# Properties predicted by machine learning for materials that may not exist (not simulated directly)

ML-r2SCAN run on CuSm2O4 (P1) (remark: 4f levels left out) finished: predicted derivative of the band gap with respect to ln V = 0.6 eV
ML-r2SCAN+U run on MnInTaO₄ (Imma, no. 74) finished: Js = 0.00 T